Estimates for ideal, clean interfaces

Formula & Method & Remark & Work of separation [J/m²] \\
\hline
tetragonal Zr2Si(001)/cubic BaS(100) & estimated r²SCAN+rVV10 & this method failed a lab check: work of separation & 1.26 \\
Pt(111)/YTaO4(010) (M′-fergusonite type) & estimated r²SCAN+rVV10 & this method failed a lab check: a work of adhesion's change between two substrates & 0.87 \\
Pbcn FeAl3Si2(110) on Pm-3m YZn(110) & estimated r²SCAN+rVV10 & - & 2.52 \\
R-3m Bi(0001) on P4/mmm TaRu(101) & estimated r²SCAN+rVV10 & - & 1.75 \\
cubic Ir(111)/orthorhombic TaNi3(010) & estimated r²SCAN+rVV10 & - & 5.38 \\
hexagonal ZrB2(0001)/cubic Ta(110) & estimated r²SCAN+rVV10 & - & 6.02 \\
Pnnm RuAs2(010) on P-3m1 La2O3(0001) & estimated r²SCAN+rVV10 & - & 0.67 \\
tetragonal Cu2HgGeS4(001)/cubic KZnF3(100) & estimated r²SCAN+rVV10 & - & 0.54 \\
hexagonal BaAg5(10-10)/orthorhombic HfSi2(001) & estimated r²SCAN+rVV10 & - & 1.85 \\
trigonal NiTe2(0001)/cubic NaCl(110) & estimated r²SCAN+rVV10 & this method failed a lab check: work of separation & 0.24 \\
tetragonal TaMoN(001)/cubic ScPt(110) & estimated r²SCAN+rVV10 & - & 1.81 \\
cubic LaPb3(110)/monoclinic TiO(20-1) & estimated r²SCAN+rVV10 & - & 1.3 \\
tetragonal CoGa3(100)/cubic Co2FeAl(100) & estimated r²SCAN+rVV10 & - & 3.95 \\
Al3Sc(111)/MoN(10−11) (δ-MoN type) & estimated r²SCAN+rVV10 & this method has passed no lab check, and failed one on pairs that react & 3.35 \\
tetragonal Y2BiO2(103)/orthorhombic BaTiO3(010) & estimated r²SCAN+rVV10 & this method failed a lab check: work of separation & 1.36 \\
tetragonal LuPO4(100)/tetragonal Bi2O2Se(101) & estimated r²SCAN+rVV10 & - & 0.37 \\
tetragonal Hf2Si(101)/hexagonal NiSb(10-10) & estimated r²SCAN+rVV10 & - & 2.81 \\
tetragonal TiAl(001)/hexagonal Cd(10-10) & estimated r²SCAN+rVV10 & - & 3.05 \\
cubic ZrMo2(111)/cubic NdMg2(111) & estimated r²SCAN+rVV10 & - & 3.28 \\
Sr(111)/MgWO4(−111) (wolframite type) & estimated r²SCAN+rVV10 & this method failed a lab check: a work of adhesion's change between two substrates & 1.32 \\
orthorhombic ZrSi2(021)/orthorhombic ScSi(010) & estimated r²SCAN+rVV10 & - & 2.25 \\
tetragonal Sn(100)/hexagonal Sc5Ge3(10-10) & estimated r²SCAN+rVV10 & - & 2.12 \\
cubic SrPd2(110)/orthorhombic ZrGe2(021) & estimated r²SCAN+rVV10 & - & 2.48 \\
hexagonal V2AlC(0001)/orthorhombic Cu3Al(100) & estimated r²SCAN+rVV10 & - & 4.21 \\